Formula	Functional	Remark	W_sep [J/m2]
bilayer of GaGeS	ML-r2SCAN+rVV10	this method failed a lab check	0.253
bilayer of Mg2Tl2Se5	ML-r2SCAN+rVV10	this method failed a lab check	0.284
bilayer TiOCl2	ML-r2SCAN+rVV10	this method failed a lab check	0.195
bilayer of TaORe2	ML-r2SCAN+rVV10	this method failed a lab check	0.453
bilayer of Y2GeCl2	ML-r2SCAN+rVV10	this method failed a lab check	0.222
bilayer of GeS2	ML-r2SCAN+rVV10	this method failed a lab check	0.243
bilayer of YMgP2Se6	ML-r2SCAN+rVV10	this method failed a lab check	0.237
bilayer of TaRuTe4	ML-r2SCAN+rVV10	this method failed a lab check	0.365
bilayer LuS2	ML-r2SCAN+rVV10	this method failed a lab check	0.357
bilayer of SrSbSe2F	ML-r2SCAN+rVV10	this method failed a lab check	0.341
bilayer of Lu3Se2	ML-r2SCAN+rVV10	this method failed a lab check	0.401
bilayer MnNCl	ML-r2SCAN+rVV10	this method failed a lab check	0.241
bilayer of Pb3Te4	ML-r2SCAN+rVV10	this method failed a lab check	0.362
bilayer InBr3	ML-r2SCAN+rVV10	this method failed a lab check	0.176
bilayer CoBi2Te4	ML-r2SCAN+rVV10	this method failed a lab check	0.327
bilayer of Ag2BrF(H2O)	ML-r2SCAN+rVV10	this method failed a lab check	0.571
bilayer of AgNH3Br	ML-r2SCAN+rVV10	this method failed a lab check	0.325
bilayer of SnPO3F	ML-r2SCAN+rVV10	this method failed a lab check	0.312
bilayer of Sb2AsS2	ML-r2SCAN+rVV10	this method failed a lab check	0.388
bilayer of VMnTe4	ML-r2SCAN+rVV10	this method failed a lab check	0.401
bilayer of YS2	ML-r2SCAN+rVV10	this method failed a lab check	0.364
bilayer of HgCdAsBr	ML-r2SCAN+rVV10	this method failed a lab check	0.356
bilayer of LaCl3	ML-r2SCAN+rVV10	this method failed a lab check	0.312
bilayer of CaHCl	ML-r2SCAN+rVV10	this method failed a lab check	0.363